# Values estimated by a neural network (not simulated directly)

compound & space group & method & result \\
\hline
CaSb4Te7 & P-3m1 & ML-r²SCAN+rVV10 & vibrational contribution to the free energy at 100 K 8.2 meV per atom \\
potassium hexafluorochromate(IV) & I4/mmm & ML-r²SCAN & maximum on-site magnetic moment 1.53 μ_B \\
Cu9Mg6Pu3Sb2Te15 & P-1 & ML-r²SCAN & elastic constant C12 31 GPa \\
Sn2Ga2Mg30SrGe & P4mm & ML-r²SCAN & interband ε_2 at 1.5 eV 38.8 \\
ZnMgSe2 & Cm & ML-r²SCAN & electron effective mass along c 0.184 m₀ \\
PdSn6Ag2In12Ba2 & P-62m & ML-r²SCAN & L* 87.9 \\
CoCuYCaO5 & I23 & ML-r²SCAN+U shifted to the HSE06 gap & theoretical maximum power conversion efficiency of a 0.5 μm thick solar cell from direct absorption 6.8 % \\
CuPdP4 & C2/m & ML-r²SCAN & width of the energy range where the principal components of Re ε differ in sign 0.000 eV \\
TiMgTm2O6 & P1 & ML-r²SCAN & widest phononic band gap 17 cm-1 \\
Ni3MgB2 & P6/mmm & ML-r²SCAN & spin polarization P of the electric current 10 % \\
PdMg3Ca & Pnma & ML-r²SCAN & interband ε_2 at 0.5 eV 112 \\
V4CrNaO12 & C2/c & ML-r²SCAN+U & elastic constant C66 34.6 GPa \\